Surrogate-model predictions

According to ML-DFT-HSE06, Ba on Hf's site next to a vacancy of Hf in monoclinic HfO2 in P21/c (remark: shallow levels aren't counted) has a transition level above valence band (-4/-6) of 3.08 eV.

According to estimated DFT-HSE06, substitutional Be on the Ga site adjacent to substitutional Nb on the Ga site in beta-Ga2O3 has a binding energy (positive if they attract) (Fermi level at the host's own trapped hole's level) of -0.07 eV.

At the surrogate DFT-HSE06 level, substitutional Nb on the Zr site adjacent to substitutional Re on the Zr site in monoclinic ZrO2 (remark: shallow levels aren't counted) shows a transition level above valence band (+3/+2) of 2.62 eV.

According to estimated DFT-HSE06, K on C's site next to Pd on C's site in 4H-SiC in P63mc (remark: shallow levels aren't counted) has a transition level above valence band (+1/0) of 1.36 eV.

At the ML-predicted DFT-HSE06 level, substitutional Hf on the Al site adjacent to substitutional Re on the Al site in wurtzite AlN in P63mc shows a binding energy (positive if they attract) (Fermi level at mid-gap) of -0.09 eV.

At the ML-estimated DFT-HSE06 level, substitutional Na on the Ga site adjacent to the Ga self-interstitial in wurtzite GaN in P63mc (remark: shallow levels aren't counted) shows a transition level above valence band (+2/+1) of 0.1 eV.

According to ML-predicted DFT-HSE06, substitutional Fe on the Zr site adjacent to substitutional Mg on the Hf site in ZrHfO4 in Pc (long-range-ordered alloy) has a binding energy (positive if they attract) (Fe_Zr(+1) + Mg_Hf(+1) → Fe_Zr–Mg_Hf(+2)) of 0.41 eV.

According to ML-DFT-HSE06, substitutional Sn on the Ga site adjacent to substitutional Ta on the Ga site in ZB GaAs has a binding energy (positive if they attract) (Sn_Ga(+1) + Ta_Ga(0) → Sn_Ga–Ta_Ga(+1)) of 0.09 eV.

According to ML-estimated DFT-HSE06, substitutional La on the Zn site adjacent to substitutional Sn on the Zn site in wurtzite ZnO in P63mc has a binding energy (positive if they attract) (La_Zn(+1) + Sn_Zn(+1) → La_Zn–Sn_Zn(+2)) of -0.47 eV.

According to ML-predicted DFT-HSE06, substitutional F on the O site adjacent to substitutional S on the O site in theta-Al2O3 (remark: shallow levels aren't counted) has a transition level above valence band (+1/-1) of 5.83 eV.

At the estimated DFT-HSE06 level, substitutional Mg on the Si site adjacent to interstitial Cr in quartz (SiO2) in P3221 (remark: shallow levels aren't counted) shows a transition level below conduction band (0/-1) of 4.03 eV.